At the ML-DFT-r2SCAN level, amorphous HfO2 with an Au3Os metal gate (remark: a learned potential made the glass; this method failed a lab check) shows an effective work function of 4.7 eV.
According to ML-DFT-r2SCAN, amorphous ZrO2 with a Cd3W metal gate (remark: a learned potential made the glass; this method failed a lab check) has an effective work function of 3.9 eV.
According to ML-DFT-r2SCAN, amorphous Al2O3 with a Bi3W metal gate (remark: a learned potential made the glass; this method failed a lab check) has an effective work function of 4.3 eV.
At the ML-DFT-r2SCAN level, amorphous HfO2 with a Re3Zr metal gate (remark: a learned potential made the glass; this method failed a lab check) shows an effective work function of 3.7 eV.
According to ML-DFT-r2SCAN, crystalline Ga3Sc on amorphous ZrO2 with 7 O/nm² between them (remark: a learned potential made the glass; this method failed a lab check) has an effective work function of 3.9 eV.
At the ML-DFT-r2SCAN level, largely disordered AgZr on amorphous HfO2 (remark: a learned potential made the glass; this method failed a lab check) shows an effective work function of 3.6 eV.
At the ML-DFT-r2SCAN level, amorphous HfO2 with a W3Cd metal gate (remark: a learned potential made the glass; this method failed a lab check) shows an effective work function of 3.8 eV.
At the ML-DFT-r2SCAN level, Pt3Ni on amorphous HfO2 (remark: a learned potential made the glass; this method failed a lab check) shows an effective work function of 5.0 eV.
According to ML-DFT-r2SCAN, amorphous HfO2 with a crystalline Tc3Pt metal gate (remark: a learned potential made the glass; this method failed a lab check) has an effective work function of 4.4 eV.
At the ML-DFT-r2SCAN level, amorphous HfO2 with a BeSr metal gate, with 4.5 O/nm² at the interface (remark: a learned potential made the glass; this method failed a lab check) shows an effective work function of 3.3 eV.
At the ML-DFT-r2SCAN level, amorphous SiO2 with a Ba3Hf metal gate (remark: a learned potential made the glass; this method failed a lab check) shows an effective work function of 2.8 eV.
According to ML-DFT-r2SCAN, amorphous HfO2 with a Cr3Zr metal gate, with 4.5 O/nm² at the interface (remark: a learned potential made the glass; this method failed a lab check) has an effective work function of 3.8 eV.
According to ML-DFT-r2SCAN, amorphous Al2O3 with a crystalline Os3ZrC4 metal gate, with 4.5 O/nm² at the interface (remark: a learned potential made the glass; this method failed a lab check) has an effective work function of 4.4 eV.
At the ML-DFT-r2SCAN level, amorphous SiO2 with a Bi3Ni metal gate (remark: a learned potential made the glass; this method failed a lab check) shows an effective work function of 4.1 eV.
At the ML-DFT-r2SCAN level, amorphous ZrO2 with a Lu metal gate, with 7 O/nm² at the interface (remark: a learned potential made the glass; this method failed a lab check) shows an effective work function of 3.5 eV.
According to ML-DFT-r2SCAN, amorphous HfO2 with a NbV metal gate, with 2 O/nm² at the interface (remark: a learned potential made the glass; this method failed a lab check) has an effective work function of 3.8 eV.
At the ML-DFT-r2SCAN level, amorphous Al2O3 with a ZrCa metal gate (remark: a learned potential made the glass; this method failed a lab check) shows an effective work function of 3.3 eV.
At the ML-DFT-r2SCAN level, amorphous SiO2 with a La3Tl metal gate (remark: a learned potential made the glass; this method failed a lab check) shows an effective work function of 3.2 eV.
According to ML-DFT-r2SCAN, amorphous ZrO2 with a largely disordered Ca3Pt metal gate (remark: a learned potential made the glass; this method failed a lab check) has an effective work function of 3.5 eV.
According to ML-DFT-r2SCAN, amorphous Al2O3 with a crystalline TaYN2 metal gate, with 2 O/nm² at the interface (remark: a learned potential made the glass; this method failed a lab check) has an effective work function of 3.8 eV.
At the ML-DFT-r2SCAN level, amorphous HfO2 with a Sr3Sn metal gate (remark: a learned potential made the glass; this method failed a lab check) shows an effective work function of 3.2 eV.
According to ML-DFT-r2SCAN, amorphous ZrO2 with a Pb3Tc metal gate (remark: a learned potential made the glass; this method failed a lab check) has an effective work function of 4.1 eV.
At the ML-DFT-r2SCAN level, amorphous ZrO2 with a crystalline TaWN2 metal gate, with 4.5 O/nm² at the interface (remark: a learned potential made the glass; this method failed a lab check) shows an effective work function of 4.4 eV.
At the ML-DFT-r2SCAN level, amorphous ZrO2 with a crystalline Ti3Ru metal gate (remark: a learned potential made the glass; this method failed a lab check) shows an effective work function of 3.6 eV.